Every entry in this file is a machine-learned estimate of what the listed functional would return, not a calculated or measured result. Some random noise has been added.

Within ML-DFT (r2SCAN), the impurity-modified work of separation for the Pd(001)-on-RuO<sub>2</sub>(101) interface carrying carbon at a dose of 2.1e14 cm^-2 (remark: not checked against measurements) comes to about 1.32 J/m^2.
In ML-DFT (r2SCAN), the interfacial work of separation (both surfaces relaxed, impurity retained by the one that binds it more strongly) associated with the interface between Ag(111) and Ta<sub>2</sub>O<sub>5</sub>(100) containing 9.4 oxygen atoms per square nanometre (remark: not checked against measurements) is about 0.2 J/m^2.
For Cu(111) bonded to LaScO<sub>3</sub>(100) with chlorine at 0.12 monolayer coverage in between (remark: not checked against measurements), we find the ML-DFT (r2SCAN) interfacial work of separation to be 0.38 J/m^2.
The relaxed work of separation (impurity left on the energetically preferred surface) obtained with ML-DFT (r2SCAN) for a film of Ir(111) on Pt-terminated PtCoO<sub>2</sub>(0001) with 1.0e15 fluorine atoms per square centimetre at the interface (remark: not checked against measurements) is about 1.5 J/m^2.
In this work, the work of separation after relaxation for B-terminated TaB<sub>2</sub>(0001) covered first with fluorine at a dose of 1.3e15 cm^-2 and then with Tl(0001) (remark: this method has passed no lab check, and failed one on pairs that react) at the ML-r2SCAN+rVV10 level is 0.42 J/m^2.
For the Cd(0001)/LaOBr(001) stack with 12.2 chlorine atoms per square nanometre between the layers (remark: not checked against measurements), we find the ML-DFT (r2SCAN) relaxed film-substrate work of separation to be 0.2 J/m^2.
For the Bi(0001)/V-terminated V<sub>2</sub>AlC(0001) interface with 3.5e14 atoms/cm² of sulfur (remark: this method has passed no lab check, and failed one on pairs that react), the relaxed separation work expected from ML-r2SCAN+rVV10 is 0.8 J/m^2.
Our ML-DFT (r2SCAN) estimate of the relaxed adhesion energy (work per area to split the interface, minimized over which surface keeps the impurity) for TiAl(101) in contact with ZrO2-terminated BaZrO<sub>3</sub>(001) across an interface containing 3/4 ML of oxygen (remark: not checked against measurements) is about 1.0 J/m^2.
In ML-DFT (r2SCAN), the relaxed work of separation (impurity left on the energetically preferred surface) associated with Ir(001) bonded to Y<sub>2</sub>O<sub>3</sub>(110) with boron impurities at 6.3e14 cm⁻² in between (remark: not checked against measurements) is 2.0 J/m^2.
